However they are worded, all statements below give machine-learned estimates of the named method's results, not calculations or measurements. Some random noise has been added.

Surrogate r2SCAN meta-GGA | Ga substituting for Si where Zr₀.₉Y₀.₁O₁.₉₅ meets silicon(001) (remark: an idealized interface; a learned potential made the glass) | interfacial dopant segregation energy | 0.11 eV
At the surrogate r2SCAN meta-GGA level, the best-site segregation energy (interface minus semiconductor interior) for Sn on a host lattice site at an interface site in the chromium/germanium(111) stack (remark: an idealized interface) is -0.04 eV.
Q: What is the surrogate r2SCAN meta-GGA segregation energy (negative when the best interface site is more stable than a site inside the semiconductor) for one Zn atom in place of a host Si atom at the interface of silicon(001) with an overlayer of ZrMo₂ (relaxed from COD 1522745) (remark: an idealized interface)? A: about -2.7 eV.
The interfacial segregation energy (energy at the preferred interface site, taking the semiconductor interior as zero) that surrogate r2SCAN meta-GGA assigns to one O atom in an interstitial position at the buried interface of niobium-germanium-covered germanium(111) (remark: an idealized interface) is -1.05 eV.
Property: bulk-to-interface segregation energy; system: the rhenium/silicon(111) heterointerface hosting one Nb atom in an interstitial position (remark: an idealized interface); surrogate r2SCAN meta-GGA value: -1.2 eV.
Next is the Mg_Si substitutional defect located at the silicon(001)/Au₃Cu boundary (remark: an idealized interface), where surrogate r2SCAN meta-GGA puts the interfacial dopant segregation energy at -2.3 eV.
The bulk-to-interface transfer energy (dopant energy at the best interface site minus that in the semiconductor) obtained with surrogate r2SCAN meta-GGA for Be substituting for Ge at the junction of gold and germanium(110) (remark: an idealized interface) is -1.3 eV.
Evaluating the interface segregation energy for Zr at an interstitial site at the interface of silicon(110) with an overlayer of BaGe₆ (remark: an idealized interface) with surrogate r2SCAN meta-GGA gives -1.2 eV.
As for an interface between tungsten and germanium(001) containing a single Mn interstitial (remark: an idealized interface), the best-site segregation energy with surrogate r2SCAN meta-GGA comes out at about -2.33 eV.
Applied to the Cr_i defect at the silicon(111) face beneath a layer of RhGa (remark: an idealized interface), surrogate r2SCAN meta-GGA gives the interface segregation energy as about -1.9 eV.
Property: segregation energy (negative when the best interface site is more stable than a site inside the semiconductor); system: the europium/silicon(001) heterointerface hosting a single Au interstitial (remark: an idealized interface); surrogate r2SCAN meta-GGA value: about -6.9 eV.
We report the surrogate r2SCAN meta-GGA segregation energy (negative when the best interface site is more stable than a site inside the semiconductor) for one Pd atom in an interstitial position at the interface of YGe (CrB type) on silicon(110) (remark: an idealized interface) as about -2.4 eV.
At the surrogate r2SCAN meta-GGA level, the minimum segregation energy (interface minus semiconductor interior, at the most favourable site) for interstitial Li at an interface site in the dinickel boride/germanium(001) stack (remark: an idealized interface) is -1.31 eV.
The surrogate r2SCAN meta-GGA segregation energy (best interface site versus semiconductor bulk, negative values favour pile-up) for a single Sn atom replacing Ge at the molybdenum disilicide/germanium(110) interface (remark: an idealized interface) is -0.3 eV.
The surrogate r2SCAN meta-GGA functional places the energy of segregation (dopant at the optimal interface site minus dopant in the semiconductor) for interstitial Na located at the silicon(110)/YPt₂ (relaxed from COD 2310882) boundary (remark: an idealized interface) at -0.95 eV.
